Machine-learning estimates, not calculations

compound; case; functional; remark; (+1/0) level measured from the valence band maximum [eV]
monoclinic HfO2; nearest-neighbor pair of an extra, interstitial Fe atom and Ba replacing a Hf atom; ML-estimated HSE06; shallow levels aren't counted; 2.42